Task: estimate the ML-r2SCAN with HSE06 band edges result for a Ti-on-Pt antisite (Ti$_\text{Pt}$) in O$_{8}$PtTi$_{3}$ (I$\bar{4}$2m) (in the growth regime where the defect forms most readily) (remark: further charges may be stable).
Answer: formation energy (E$_{F}$ = E$_{g}$/2) 0.08 eV

Q: What does ML-r2SCAN with HSE06 band edges give for K on Ba's site in BaGa2Ge2Se8 (P21/c) (in the growth that favours it most) (remark: further charges may be stable)?
A: The formation energy (E$_{F}$ = E$_{g}$/2) is 0.00 eV.

Q: What does ML-r2SCAN with HSE06 band edges give for substitutional Zn on the Li site (Zn$_\text{Li}$) in AuLa$_{4}$LiO$_{8}$ (Cmmm) (in the growth regime where the defect forms most readily) (remark: further charges may be stable)?
A: The formation energy (E$_{F}$ = E$_{g}$/2) is 0.33 eV.

Q: What does ML-r2SCAN with HSE06 band edges give for substitutional Ag on the Pb site (Ag$_\text{Pb}$) in K$_{2}$O$_{8}$PbS$_{2}$ (R$\bar{3}$m) (in the growth regime where the defect forms most readily) (remark: further charges may be stable)?
A: The formation energy (E$_{F}$ = E$_{g}$/2) is -0.32 eV.

Q: What does ML-r2SCAN with HSE06 band edges give for a Si-on-Sr antisite (Si$_\text{Sr}$) in Na$_{2}$O$_{7}$SiSr (I$\bar{4}$2m) (in the growth regime where the defect forms most readily) (remark: further charges may be stable)?
A: The formation energy (E$_{F}$ = E$_{g}$/2) is 3.95 eV.

Task: estimate the ML-r2SCAN+rVV10 with HSE06 band edges result for substitutional La on the Rb site (La$_\text{Rb}$) in Pd$_{3}$Rb$_{2}$Se$_{4}$ (Fddd) (in the growth regime where the defect forms most readily) (remark: further charges may be stable).
Answer: formation energy (E$_{F}$ = E$_{g}$/2) 1.91 eV

Q: What does ML-r2SCAN with HSE06 band edges give for the H interstitial (H$_\text{i}$) in CaIr$_{2}$P$_{2}$ (P3$_{2}$21) (in the growth regime where the defect forms most readily) (remark: further charges may be stable)?
A: The formation energy (E$_{F}$ = E$_{g}$/2) is 1.28 eV.

Q: What does an ML model of the study of a defect (r2SCAN+rVV10, against HSE06's band edges, with one trapped carrier's self-interaction removed) give for substitutional Sc on the Hf site (Sc$_\text{Hf}$) in Hf$_{2}$O$_{5}$Pb (P2$_{1}$/c) (remark: further charges may be stable)?
A: The defect formation energy at mid-gap under the most favorable growth conditions is 0.26 eV.

Task: estimate the ML-r2SCAN with HSE06 band edges result for a missing Se atom (V$_\text{Se}$) in Al$_{3}$Au$_{3}$Ga$_{2}$S$_{6}$Se$_{6}$ (P2$_{1}$) (in the growth regime where the defect forms most readily) (remark: further charges may be stable).
Answer: formation energy (E$_{F}$ = E$_{g}$/2) 1.41 eV

Task: estimate the ML-r2SCAN with HSE06 band edges result for Zn vacancy in La3ZnAlS7 (P63) (in the growth that favours it most) (remark: further charges may be stable).
Answer: formation energy (E$_{F}$ = E$_{g}$/2) 0.51 eV

Q: What does ML-r2SCAN+rVV10 with HSE06 band edges give for a missing Tl atom (V$_\text{Tl}$) in HgSe$_{2}$Tl$_{2}$ (Pbam) (in the growth regime where the defect forms most readily) (remark: further charges may be stable)?
A: The formation energy (E$_{F}$ = E$_{g}$/2) is 0.24 eV.

Task: estimate the ML-r2SCAN+rVV10 with HSE06 band edges result for the Hg self-interstitial (Hg$_\text{i}$) in HgSe$_{2}$W (P6$_{3}$/mmc) (in the growth regime where the defect forms most readily) (remark: further charges may be stable).
Answer: formation energy (E$_{F}$ = E$_{g}$/2) 1.65 eV

Task: estimate the ML-r2SCAN with HSE06 band edges result for substitutional Co on the Cs site (Co$_\text{Cs}$) in CsRbTe$_{3}$Zr (P2$_{1}$/c) (in the growth regime where the defect forms most readily) (remark: further charges may be stable).
Answer: formation energy (E$_{F}$ = E$_{g}$/2) 1.88 eV

Q: What does an ML model of the study of a defect (r2SCAN+rVV10, against HSE06's band edges) give for the F interstitial (F$_\text{i}$) in AlIn$_{7}$Sb$_{8}$ (F$\bar{4}$3m) (remark: further charges may be stable)?
A: The defect formation energy at mid-gap under the most favorable growth conditions is 1.50 eV.

Q: What does ML-r2SCAN with HSE06 band edges give for substitutional Co on the Si site (Co$_\text{Si}$) in MnSi$_{4}$V (P6$_{4}$22) (in the growth regime where the defect forms most readily) (remark: further charges may be stable)?
A: The formation energy (E$_{F}$ = E$_{g}$/2) is 1.84 eV.

Task: estimate the ML-r2SCAN with HSE06 band edges result for interstitial H in RuSi (P213) (in the growth that favours it most) (remark: further charges may be stable).
Answer: formation energy (E$_{F}$ = E$_{g}$/2) 1.54 eV